| crystal | symmetry | case | theory | remark | result |
|---|---|---|---|---|---|
| YScOsO6 | P-31c | - | ML-r2SCAN | - | shear modulus of elasticity 67 GPa |
| BaGe2O3 | No. 155 | oxygen vacancy (V_O) diffusion, ion charge: -2, path: the easiest | ML-r2SCAN on a learned potential's paths | - | migration barrier Em 0.65 eV |
| Ba2ZrS4(001)/GaAs(100) stack | - | - | ML-r2SCAN+rVV10 with HSE06 band edges | - | VBO (Ba2ZrS4 relative to GaAs) -1.86 eV |
| Ag2BeSnS4 | I-4 | Be vacancy | ML-HSE06 | further charges may be stable | (-1/0) CTL above the VBM 0.69 eV |
| CsAl(SO4)2 | C2/m | - | ML-r2SCAN | - | valence-band hole effective mass 3.7 m_0 |
| cesium calcium ytterbium antimonide Cs2CaYbSb2 | No. 115 | (118) face, from the bulk band edges | ML-HSE06 | - | valence band maximum below the vacuum level 2.87 eV |
| intermetallic ScCu2 | No. 157 | - | ML-r2SCAN | - | heat of formation -0.22 eV per atom |
| KTaO3(110) (cubic perovskite structure)–CuZn(110) interface | - | - | ML-r2SCAN+rVV10 with HSE06 band edges | - | Ec − EF at the interface -0.34 eV |